Machine-learning estimates, not calculations

HfO2 [Pca21, no. 29], substitutional Be impurity at the Hf site neighboring a substitutional Sc impurity at the Hf site by estimated HSE06 (remark: shallow levels aren't counted) => (-1/-3) thermodynamic transition level above the valence band edge 1.83 eV
hexagonal GeO2, substitutional Si impurity at the Ge site neighboring a substitutional Y impurity at the Ge site by estimated HSE06 (remark: shallow levels aren't counted) => (+2/+1) thermodynamic transition level above the valence band edge 0.54 eV